Throughout this document, values are a machine-learned model's estimates of what the named functional would produce, not calculations or measurements. Some random noise has been added.

The binding energy of the complex (neutral defects, energy released on pairing) for a Bi–W defect pair (Bi_Si–W_Si) in diamond cubic silicon (Fd-3m), according to ML-estimated HSE06 hybrid DFT, is 1.5 eV.
Within ML-estimated HSE06 hybrid DFT, the binding energy (separated minus paired, all defects neutral) for ML MoS<sub>2</sub> containing an adsorbed fluorine atom and an extra carbon atom on the monolayer as nearest neighbours comes to about 0.5 eV.
Turning to the defect in Si (elemental silicon) made by adding interstitial gold to a single InV defect, the ML-estimated HSE06 hybrid DFT interstitial binding energy (relative to the existing neutral cluster and a distant neutral interstitial, positive if bound) amounts to 4.7 eV.
Based on ML-estimated HSE06 hybrid DFT, the E<sub>bind</sub> (neutral pair from neutral constituents, > 0 is attractive) for B on Ge's site next to interstitial Li in zinc-blende SiGe (F-43m, an ordered alloy) is estimated at 1.2 eV.
Within the ML-estimated r2SCAN meta-GGA approximation, the interfacial segregation energy (energy at the preferred interface site, taking the semiconductor interior as zero) for an interface between Ni<sub>2</sub>In (relaxed from COD 7063465) and Ge(110) containing an interstitial oxygen atom (remark: an idealized interface) takes the value -2.4 eV.
ML-estimated r2SCAN meta-GGA relaxed work of separation (cost per unit area of detaching the film, with the impurity on the more favourable face) for the Cr(110)/CrB-structured YSi(111) junction incorporating boron at a dose of 1.3e15 cm^-2 (remark: not checked against measurements): about 2.9 J/m^2.
What does ML-estimated HSE06 hybrid DFT give for the capture energy (drop in energy on adding one neutral interstitial to the neutral cluster) of the palladium interstitial trapped by a vacancy with two N on neighbouring lattice sites in diamond cubic Si? 2.7 eV.
The value we adopt for the ML-estimated HSE06 hybrid DFT binding energy (positive if they attract) (between neutral defects) of the Mg–B complex (Mg_Ge–B_Ge) in Ge is 0.6 eV.
Method: ML-estimated r2SCAN meta-GGA; property: segregation energy (dopant energy at the best interface site minus that inside the semiconductor); structure: Rh<sub>2</sub>Si on Si(111) with tellurium substituting for Si at the interface (remark: an idealized interface); value: -1.8 eV.
The relaxed adhesion energy (work per area to split the interface, minimized over which surface keeps the impurity) for the Ag(111)/HfO<sub>2</sub>(101) (tetragonal zirconia type) stack with 1.1e15 atoms/cm² of phosphorus between the layers (remark: this method failed a lab check: a work of adhesion's change between two substrates), according to ML-estimated r²SCAN+rVV10, is 0.9 J/m^2.
This section concerns Ca on Si's site next to Y on Si's site in diamond cubic Si (Fd-3m), whose pair binding energy (neutral defects, positive means attraction) in ML-estimated HSE06 hybrid DFT is about 2.29 eV.
Density functional theory with ML-estimated HSE06 hybrid DFT puts the association energy (positive = bound) for neutral defects for a complex of a scandium atom occupying a silicon lattice site and the tantalum interstitial in zinc-blende Si0.5Ge0.5 (compositionally ordered alloy) at about 2.1 eV.
The ML-estimated r²SCAN+rVV10 functional places the separation energy per unit area (after relaxation, impurity kept on the side that minimizes the energy) for Au(001) bonded to lithium niobate-structured LiTaO<sub>3</sub>(10-10) with fluorine at a coverage of 1/3 ML in between (remark: this method failed a lab check: a work of adhesion's change between two substrates) at 1.2 J/m^2.
What does ML-estimated r2SCAN meta-GGA give for the interface segregation energy (lowest-energy interface site minus semiconductor bulk site) of an extra zirconium atom between lattice sites at the interface that Ge(110) forms with Fe (remark: an idealized interface)? -3.3 eV.
For Ni(001) bonded to SrO-terminated cubic perovskite-structured SrTiO<sub>3</sub>(001) with an amount of magnesium equivalent to 1/4 ML in between (remark: not checked against measurements), the work of separation expected from ML-estimated r2SCAN meta-GGA is 1.1 J/m^2.
System: a pair made of the nickel interstitial and a substitutional chlorine impurity at the oxygen site (Ni_{i}–Cl_{O}) in cassiterite (tin(IV) oxide); functional: ML-estimated HSE06 hybrid DFT; pairing energy (positive if bound) for neutral pair from neutral constituents: -0.35 eV.
Our ML-estimated HSE06 hybrid DFT estimate of the binding energy of the complex (neutral defects, positive = bound) for a vacancy of Zr next to Bi on Zr's site in ZrSiO4 (I41/amd) is 4.39 eV.
The ML-estimated r2SCAN meta-GGA functional places the interfacial work of separation for TaN(001) (rock salt type) covered first with a sheet density of 2.1e14 magnesium atoms per cm² and then with Mo(110) (remark: not checked against measurements) at 2.6 J/m^2.
